To the reader: each result here is what a machine-learned model estimates the named functional would give, not a calculation or measurement. Some random noise has been added.

The interfacial segregation energy (energy at the preferred interface site, taking the semiconductor interior as zero) obtained with ML-predicted r2SCAN for one Al atom in an interstitial position at the boundary between Si(001) and a film of AuSn (remark: an idealized interface) is -2.63 eV.
The ML-predicted r2SCAN data give the segregation energy (negative when the best interface site is more stable than a site inside the semiconductor) for interstitial Ni at an interface site in the BaGe6/Si(110) stack (remark: an idealized interface) as -0.7 eV.
If ML-predicted r2SCAN is used for Mo (bcc) on Si(001) with one Mg atom in place of a host Si atom at the interface (remark: an idealized interface), the resulting best-site segregation energy is -2.30 eV.
Result for a layer of Pd(001) on a substrate of RuO2(100) (rutile structure) with H at a dose of 7.2e14 cm^-2 sandwiched between them (remark: not checked against measurements), ML-predicted r2SCAN level, impurity-modified work of separation: 1.2 J/m2.
According to ML-predicted HSE06, the binding energy (separated minus paired, all defects neutral) for the Co adatom adjacent to a single Si atom replacing Se in monolayer WSe2 equals 2.6 eV.
